A fitted model's guesses for possibly hypothetical materials:

Sr2CdF6 (P4/n), interstitial F
functional: ML-r2SCAN+rVV10 with HSE06 band edges
remark: further charges may be stable
transition level above valence band (0/-1): 1.94 eV

cubic pyrochlore Tm2Ge2O7, (110) surface
functional: ML-r²SCAN
surface energy: 1.84 J/m²

amorphous Mg0.9Ge0.1O1.1 on 4H-SiC
functional: ML-r2SCAN with hybrid band edges
remark: a learned potential made the glass; this method failed a lab check
electron barrier: -0.17 eV

tetragonal AgMg2InSe4 (I-42m)
functional: ML-GGA-PBEsol
shear modulus: 14.4 GPa

orthorhombic Li2CdSnS4 (Pmn21), substitutional Al impurity at the Sn site, Δμ at the growth limit of lowest defect ΔHf
functional: ML-r2SCAN with HSE06 band edges
remark: further charges may be stable
formation energy with Fermi level in mid gap: 0.52 eV

rhombohedral SiO (R-3)
functional: ML-r²SCAN
predicted band gap: 0.95 eV

monoclinic SrBa5O6 (C2/m), native Ba interstitial
functional: ML-r2SCAN with HSE06 band edges
remark: further charges may be stable
transition level above valence band (+1/0): 3.51 eV

rhombohedral Sr3LuRhO6 (R-3c), diffusion of interstitial Sr, ion charge: 2, path: the easiest
functional: ML-HSE06 on a learned potential's paths
migration barrier: 0.28 eV

monoclinic Sr2MnV11O22 (Pm)
functional: ML-r2SCAN+U
hole mass: 9.1 m_e

monoclinic C10H8Cu6O7 (P2/m)
functional: ML-r2SCAN+rVV10
mean electron mass: 3.6 electron masses

orthorhombic Ba3HfSe5 (Pnma)
functional: ML-r2SCAN+rVV10
bulk modulus: 40.4 GPa

In0.25Al0.75As/In0.5Ga0.5As heterostructure, pseudomorphic on InP(110)
functional: ML-HSE06+SOC
remark: this method failed a lab check
hole barrier from the first layer into the second: -0.32 eV

ZnTe (001)/Rh2Ge interface
functional: ML-r²SCAN
interface energy: 1.03 J/m²

Fm-3m PtSn2(110) on Fm-3m Au(111), fit 3
functional: ML-r2SCAN+rVV10
remark: this method failed a lab check
work of separation: 1.73 J/m²

amorphous 78.8SiO2·21.2P2O5
functional: ML-r²SCAN
remark: a learned potential made the glass
static dielectric constant: 4.20

Zn3SeS2 (I-4m2)
functional: ML-r2SCAN+rVV10
remark: without LO-TO splitting
top optical phonon: 321 cm⁻¹